non-crystalline Si₀.₆₁Ta₀.₂₁Sc₀.₁₈O₂.₀₁₅
functional: ML-HSE06
remark: a learned potential made the glass
predicted band gap E_g including band-tail states: 5.25 eV

non-crystalline Ge₁₄S₅₇Sb₁₈Te₁₁
functional: ML-HSE06
remark: a learned potential made the glass
predicted band gap excluding tail states: 2.33 eV